Estimated by a model fitted to DFT

Compound  System  Functional  Association energy ((As_{C}–Liᵢ)²⁺ from As_{C}¹⁺ + Liᵢ¹⁺, isolated defects minus complex) [eV]
4H-SiC  Liᵢ–As_{C} center  ML-estimated HSE06 hybrid DFT  -0.23